Wherever a method is named below, the value is a machine-learned estimate of what it would give, not a calculation or measurement. Some random noise has been added.

Modelling a pair of adjacent defects in SiGe (F-43m) comprising Ga occupying one Si site and one F atom in place of a host Ge atom with ML-predicted HSE06, one finds that the complex binding energy (sum of the two neutral formation energies minus that of the neutral pair) is about 1.5 eV.
Evaluating the binding energy (separated minus paired, all defects neutral) for SiGe, ordered as zinc blende (the real alloy is random) containing the Ta-on-Si substitution and Cd occupying one Si site as nearest neighbours with ML-predicted HSE06 gives 1.1 eV.
Our ML-predicted HSE06 estimate of the total binding energy (neutral cluster relative to all its separate neutral parts, positive if bound) for a vacancy with three In and one Si on neighbouring lattice sites in germanium is 2.98 eV.
With ML-predicted HSE06, the capture energy (drop in energy on adding one neutral interstitial to the neutral cluster) for a single F interstitial held at the vacancy-centred S3V cluster in silicon is 3.2 eV.
The ML-predicted HSE06 number for the pair binding energy of a substitutional As atom paired with a substitutional Ru atom at nearest-neighbour distance in Ge (Fd-3m) (remark: all defects neutral) is 1.15 eV.
The ML-predicted HSE06 result for the pair dissociation energy (energy needed to split the neutral pair into isolated neutral defects) of the 1NN complex of a single Mn atom replacing Ge with In at a site normally held by Ge in SiGe, ordered as zinc blende (the real alloy is random) is 0.4 eV.
